# Approximate values from a learned model for real and hypothetical materials

ML-r2SCAN+rVV10 run on SrHf₆Pd₈ (space group R3̄, #148) finished: best-axis ρλ = 19.4 ×10⁻¹⁶ Ω m²